All values below are estimates from a machine-learned model of what the named method would give, not calculations or measurements. Some random noise has been added.

The predicted binding energy (positive if they attract) (between neutral defects) for the Ag–Nb complex (Ag_Ge–Nb_i) in α-Ge, using ML-estimated HSE06 hybrid DFT, is 2.2 eV.
ML-estimated HSE06 hybrid DFT E$_b$ (neutral pair from neutral constituents, energy released on pairing) for vanadium on Ge's site next to interstitial Pd in zinc-blende SiGe (F-43m, an ordered alloy): about 1.12 eV.
Result for diamond-cubic Ge containing an extra Ti atom between lattice sites attached to a dopant-vacancy complex of composition Zn3V, ML-estimated HSE06 hybrid DFT level, interstitial trapping energy (energy before capture minus energy after, neutral charge states throughout): 1.6 eV.
The entry for the complex formed when an interstitial Ta atom joins a vacancy whose nearest neighbours include one As in diamond-cubic germanium (Fd$\bar{3}$m) records the ML-estimated HSE06 hybrid DFT trapping energy (energy released when the neutral cluster binds one more neutral interstitial) as 3.5 eV.
Next is a monovacancy with two B and one Se substituted in its first shell in Si-I, where ML-estimated HSE06 hybrid DFT puts the total binding energy (neutral cluster relative to all its separate neutral parts, positive if bound) at 3.9 eV.
With the ML-estimated HSE06 hybrid DFT functional, the pair binding energy (neutral defects, > 0 is attractive) for Br on Si's site next to interstitial Pt in diamond cubic Si (Fd-3m) works out to about 1.87 eV.
Within ML-estimated HSE06 hybrid DFT, the capture energy (drop in energy on adding one neutral interstitial to the neutral cluster) for an interstitial C atom bound to the In2V cluster in diamond-cubic Ge (Fd-3m) comes to 4.57 eV.
At the ML-estimated HSE06 hybrid DFT level, the pairing energy for neutral defects (> 0 is attractive) for a complex of a Sc interstitial and a Si-site vacancy in zinc-blende Si0.5Ge0.5 (compositionally ordered alloy) is 2.77 eV.
The ML-estimated HSE06 hybrid DFT functional places the binding energy of the complex (neutral pair from neutral constituents, positive = bound) for Y on Ge's site next to interstitial S in zinc-blende SiGe (F-43m, an ordered alloy) at 2.7 eV.
ML-estimated HSE06 hybrid DFT predicts the pair binding energy (neutral defects, positive means attraction) for a Ga–C defect pair (Ga_Ge–C_i) in germanium (Ge) to be about 0.7 eV.
Modelling a substitutional selenium impurity paired with a substitutional titanium impurity (Se(Si)–Ti(Si)) in diamond cubic silicon with ML-estimated HSE06 hybrid DFT, one finds that the binding energy E_b for neutral pair from neutral constituents (isolated defects minus complex) is 1.94 eV.
This section concerns the Be_Ge-W_Ge complex in zinc blende SiGe (F-43m, compositionally ordered alloy), whose binding energy (positive if they attract) (between neutral defects) in ML-estimated HSE06 hybrid DFT is 0.1 eV.
The value we adopt for the ML-estimated HSE06 hybrid DFT incremental binding energy (separate cluster and interstitial minus the combined complex, all neutral) of an extra Cr atom between lattice sites trapped by a cluster of four In substituted next to a vacancy in Si (silicon) is about 1.3 eV.
Based on ML-estimated HSE06 hybrid DFT, the Eb for neutral pair from neutral constituents (isolated defects minus complex) for the complex formed by a substitutional In atom and a substitutional vanadium atom in Ge is estimated at about 0.90 eV.
For the E_bind for neutral defects (isolated defects minus complex) of the Zn_Ge–Ag_Ge complex in α-germanium, ML-estimated HSE06 hybrid DFT yields about 0.54 eV.
The ML-estimated HSE06 hybrid DFT prediction for the neutral-interstitial binding energy of one O atom in an interstitial position held at the Mg3V complex in diamond-cubic germanium (No. 227) is about 4.34 eV.
